Estimates, from a fitted model

# ML-estimated band-gap energy [electron volts]; ML-estimated total thermal conductivity [W/m·K]; ML-estimated bulk modulus K [GPa]
CdTe₀.₆Se₀.₃₅S₀.₀₃O₀.₀₂: 1.29, 1.53, 47.0
Cs₂ZrNi₃S₆: 0.95, 1.24, 31.7
Ca₀.₇₅Sr₀.₂₅B₆: 1.26, 21.0, 165
Cs₂Y₂TeS₆: 2.28, 0.88, 33.8
ZnGaAgTe₃: 1.30, 1.15, 43.3
Ni₂Hg₉Te₂I₆O₁₂: 2.32, 0.64, 41.0
FeSn₄P₄: 0.52, 2.46, 70
CuCaBeSi₂O₆F: 3.76, 2.46, 109
Zn₀.₇₇Ca₀.₂₃O (space group P6₃mc, hexagonal): 3.57, 8.2, 117
YCrAsClO4: 2.28, 2.28, 74
RbLiCdS₂: 2.95, 1.67, 34.3
RbPS₂: 2.75, 1.32, 13.9
Pr₃SiP₅O₁₉: 7.42, 1.87, 92
Ba₂ZnTe₁.₂Se₁.₈: 2.32, 0.88, 37.8
BiLu₆O₁₂: 2.57, 2.57, 154
Ge₀.₉₅Sn₀.₀₅Se: 1.12, 1.24, 34.2
LiIn(ClO3)4: 6.25, 1.39, 18.3
NbSi₄P₄: 0.94, 8.8, 107
AlBrO: 6.38, 5.6, 36.7
BaAg₂GeSe₁.₉Te₀.₁S₂: 1.76, 0.432, 40.8
Ba₃Ir₂O₇: 0.21, 2.26, 122
Zr₀.₉₅V₀.₀₅O₂: 3.85, 5.4, 181
RbBi₀.₁₅B₂Sb₀.₈₅O₆: 3.53, 3.20, 58
H₂LiYCl₆: 6.64, 0.99, 18.2